# Estimates from a network trained on simulations for known or invented materials

ML-r²SCAN+U run on orthorhombic NpBa2RbO5 [#71], at 300 kelvin finished: isotopically pure lattice thermal conductivity = 2.0 W/(m K)
ML-r²SCAN run on rhombohedral Al2MgSiC3 [#160], temperature: 300 finished: mean lattice thermal conductivity with one isotope of each element at 300 K by the Boltzmann equation in r2SCAN = 27 W/(m K)
ML-r²SCAN+rVV10 run on triclinic Mn4Sc6Ge2Te5S10 [#2], at 300 kelvin finished: isotopically pure lattice thermal conductivity = 1.6 W/(m K)
ML-r²SCAN+rVV10 run on tetragonal ZnMn2As2 [#137] finished: mean lattice thermal conductivity with one isotope of each element at 300 K by the Boltzmann equation in r2SCAN = 2.0 W/(m K)
ML-r²SCAN+rVV10 run on Zn3SnO5 [Pmma] finished: mean lattice thermal conductivity with one isotope of each element at 300 K by the Boltzmann equation in r2SCAN = 9 W/(m K)
ML-r²SCAN+rVV10 run on monoclinic Zn10Te3Se3S4 [#4] finished: mean lattice thermal conductivity with one isotope of each element at 300 K by the Boltzmann equation in r2SCAN = 10 W/(m K)
ML-r²SCAN run on C12H14O2 [P-1], at 300 K finished: isotopically pure lattice thermal conductivity = 2.0 W/(m K)
ML-r²SCAN run on CaSc2S4 [I-42d], at 300 K finished: isotopically pure lattice thermal conductivity = 1.8 W/(m K)
ML-r²SCAN run on La9Y3Au4O24 [Cc] finished: mean lattice thermal conductivity with one isotope of each element at 300 K by the Boltzmann equation in r2SCAN = 3 W/(m K)
ML-r²SCAN+rVV10 run on orthorhombic Zn3YAs3 [#62] finished: mean lattice thermal conductivity with one isotope of each element at 300 K by the Boltzmann equation in r2SCAN = 2.0 W/(m K)
ML-r²SCAN run on monoclinic Sc2MgS4 [#8], at 300 kelvin finished: isotopically pure lattice thermal conductivity = 7 W/(m K)
ML-r²SCAN+rVV10 run on cubic Zn3AsBr3 [#221], at 300 kelvin finished: isotopically pure lattice thermal conductivity = 1.6 W/(m K)